Surrogate-model predictions

## orthorhombic hafnium oxide (Pca21, orthorhombic), sodium-on-hafnium substitution neighboring a strontium-on-hafnium substitution
estimated HSE06 hybrid DFT results
binding energy E_b (Na_Hf^3- + Sr_Hf^2- -> (Na_Hf–Sr_Hf)^5-, > 0 is attractive): -0.81 eV